Values estimated by a neural network

formula, space group, functional, shear modulus [GPa]
BaSr2Y3Au3S9, C2, ML-DFT (r2SCAN), 22.5
tetragonal Li2Pd5Mn intermetallic, I4/mmm, ML-DFT (r2SCAN), 43.7
rhombohedral Pt16Ti3Se11 (platinum titanium selenide), R-3m, ML-r2SCAN+rVV10, 38.7
monoclinic CuMo4O13 (copper molybdenum oxide), P2/c, ML-r2SCAN+U, 32.2